Calculated results with some random noise added

approximate r²SCAN gives diffusion of nitrogen-site sulfur via nitrogen vacancies in zirconium nitride ZrN (Fm-3m) (rock-salt) a 3D migration energy barrier Em of 3.65 eV. approximate r²SCAN gives diffusion of nitrogen-site carbon via nitrogen vacancies in aluminum nitride AlN (P63mc) (wurtzite, charge state 0) a migration energy in the (0 0 1) plane of 4.98 eV. approximate HSE06 predicts that interstitial arsenic diffusion in lanthanum oxide La2O3 (P-3m1) (hexagonal, charge state -1) (remark: The lowest form's or the saddle's largest moves, in the smaller cell and then in HSE06, add up to over 0.8 Å, so HSE06's value is less sure) has a migration energy in the (0 0 1) plane of 0.66 eV. approximate HSE06 gives interstitial sulfur diffusion in aluminum arsenide AlAs (F-43m) (zinc-blende, charge state -2) a 3D migration energy barrier Em of 1.5 eV. approximate r²SCAN gives interstitial germanium diffusion in BN (P63/mmc) (hexagonal, charge state 0, unpaired electrons: 2) a migration energy in the (0 0 1) plane of 0.02 eV. approximate HSE06 gives diffusion of germanium-site carbon via germanium vacancies in Ge (Fd-3m) (diamond-cubic, charge state -2) a 3D migration energy barrier Em of 2.29 eV. approximate r²SCAN predicts that Al migration by the vacancy mechanism in TiO2 (P42/mnm) (rutile, on Ti's site, paired with a vacancy of Ti, charge -5) (remark: The guest and the vacancy have formal charges of one sign, so they may repel, and be kept together only by the definition) has a 3D migration energy barrier Em of 1.74 eV. approximate HSE06 gives diffusion of oxygen-site sulfur via oxygen vacancies in GeO2 (P3121) (α-quartz, charge state 0) (remark: The program warned of excitonic_instability at the lowest form or on the highest hop, so an electronic state may not be the lowest; At the highest saddle the closed shell isn't the lowest electronic state) a ΔEm ([0 0 1] direction) of 4.01 eV.